A fitted model's guesses for real and hypothetical materials (not simulated directly)

ML-r2SCAN meta-GGA run on Ba2TiSiP4O16 (P2/c) finished: conduction-band effective mass = 13.4 mₑ
ML-r2SCAN+U run on GdYTeWO7 (P21) finished: conduction-band effective mass = 3.2 mₑ
ML-r2SCAN meta-GGA run on Ba6CaTm2Ag2Pd10 (Amm2) finished: enthalpy of formation = -0.63 eV/atom
ML-HSE06 + spin-orbit coupling run on GaSb0.625As0.375–AlAs heterointerface, pseudomorphic on InP(001) (remark: this method failed a lab check) finished: VBO (first layer relative to the second layer) = 0.97 eV
ML-r2SCAN meta-GGA run on K2Y7Al7Sb7Te4Mo3 (C2/c) finished: effective hole mass = 1.04 mₑ
ML-r2SCAN meta-GGA run on LaCrCoSi2(103) surface (P4/nmm) finished: electron work function = 3.70 eV
an ML model of a learned potential run on amorphous Sb67Y22Al11 oxynitride with 10% N finished: mass density (ρ) = 4.91 g/cm³
an ML model of a dielectric-dependent hybrid + spin-orbit coupling run on β-AlGaO3–β-Al0.25In0.25Ga1.5O3 heterointerface, pseudomorphic on β-Al0.25In0.5Ga1.25O3(010) (remark: this method failed a lab check) finished: VBO (first layer relative to the second layer) = 0.00 eV
ML-HSE06 + spin-orbit coupling run on Al0.9375Ga0.0625As0.4375Sb0.5625/Hg0.1875Zn0.4375Mg0.375Se on GaAs(001) (remark: this method failed a lab check) finished: VBO (first layer relative to the second layer) = 1.34 eV
ML-r2SCAN+rVV10 with HSE06 band edges run on R-3m RbSmO2(10-14) on P63mc CdS(11-20) (remark: 4f levels left out) finished: VBO (film relative to the substrate) = -0.06 eV
ML-HSE06 hybrid DFT run on Ba4MgSi2N6 (Fddd), P atom occupying a N lattice site (remark: further charges may be stable) finished: (+/0) defect level above the top of the valence band = 0.38 eV
ML-r2SCAN+U run on LaMn8MoO15 (I41/a) finished: shear elastic modulus = 64 GPa
ML-r2SCAN meta-GGA run on Ti5Co2Te4Rh3S6 (R-3m) finished: shear elastic modulus = 48.4 GPa
an ML model of a dielectric-dependent hybrid + spin-orbit coupling run on Ag0.5K0.5NbO3–NaNbO3 heterointerface, pseudomorphic on BiSc0.75Lu0.25O3(001) (remark: this method failed a lab check) finished: VBO (first layer relative to the second layer) = 0.23 eV
ML-r2SCAN meta-GGA run on YMn2Al2C (P4/mmm) finished: B_0 = 106 GPa
ML-r2SCAN meta-GGA run on non-crystalline Zr0.62Lu0.29Sn0.09OxNy (N/(N+O) = 0.19) (remark: a learned potential made the glass) finished: static relative permittivity ε_r = 22.5